Estimates, from a fitted model

For each compound: ML-estimated elastic stiffness c_11 [GPa]; ML-estimated modulus of rigidity [GPa]; ML-estimated hardness [GPa]; ML-estimated formation energy [eV/at.]; ML-estimated Debye temperature [K]
MgMnCu2: 100 39 2.62 -0.08 317
La2Ti2S7: 110 34 2.62 -1.9 318
Ag54Mn23Al23: 110 34 2.25 -0.09 249
Mo0.83Ti0.17: 380 100 5.1 -0.10 430
Ho2Zr2O7: 320 90 12.6 -3.8 516
Sm4CdCu: 69 20 2.03 -0.23 185
Dy0.2Y0.8: 72 24 0.480 -0.07 214
NbNi2B2C: 400 110 14.4 -0.43 522